Learned estimates of DFT results for real and hypothetical materials.

Compound  Theory  Remark  Density [g cm⁻³]
glassy Zr0.47Si0.41La0.12O1.94  ML-r2SCAN+rVV10  a learned potential made the glass  4.32